Output of a DFT surrogate for materials that may not exist (not simulated directly).

Compound & Method & Remark & Electron barrier [eV] \\
\hline
LaPd5 on BAs(001) & ML-r²SCAN with HSE06 band edges & this method failed a lab check & 1.4 \\